Estimates for ideal, clean interfaces

estimated r2SCAN+rVV10 gives cubic TiRu(100) deposited on cubic AlP(110) (remark: this method failed a lab check: work of separation) a work of separation of 3.17 J/m2.
estimated r2SCAN+rVV10 predicts that I41md TaAs(103) on P63/mmc Mg(10-10) has a work of separation of 1.5 J/m2.